Fe2Cu2Ga (space group R-3m)
functional: ML-DFT (r2SCAN)
ΔEf: -0.03 eV atom⁻¹

Sr2RhSi (space group P21/m)
functional: ML-DFT (r2SCAN)
ΔEf: -0.55 eV atom⁻¹

Gd5Ir3 (space group P63/mcm)
functional: ML-DFT (r2SCAN)
estimated bandgap: 0.00 eV

K2SeCl2F4 (space group I4/m)
functional: ML-hybrid DFT (HSE06)
high-frequency relative permittivity: 2.65

amorphous Sb oxynitride with 35% N
functional: ML-DFT (r2SCAN)
remark: a learned potential made the glass
estimated band gap Eg including band-tail states: 1.90 eV

NaNiAlF6 (space group P-31c)
functional: ML-r²SCAN+U
remark: without LO-TO splitting
maximum zone-center phonon frequency (no LO-TO splitting): 632 1/cm

Pd impurity in Al at T = 550 K
functional: ML-DFT (r2SCAN)
segregation free energy at grain boundaries (ΔF_seg): -0.38 eV

ScGa2Ag2Au6 (space group P-1)
functional: ML-DFT (r2SCAN)
plasma frequency ωp: 4.75 eV

BeCdCu2F8 (space group R-3m)
functional: ML-r²SCAN+U
remark: without LO-TO splitting
maximum zone-center phonon frequency (no LO-TO splitting): 791 1/cm

KMn2Cu2AsSe2 (space group P4mm)
functional: ML-DFT (r2SCAN)
remark: without LO-TO splitting
maximum zone-center phonon frequency (no LO-TO splitting): 246 1/cm

NaRhGeO4(100) surface (space group Imma)
functional: ML-DFT (r2SCAN)
ionisation energy: 4.44 eV

ordered KInTe1.75S0.25(001) surface (space group Pbcn)
functional: ML-r²SCAN+rVV10
ionisation energy: 5.02 eV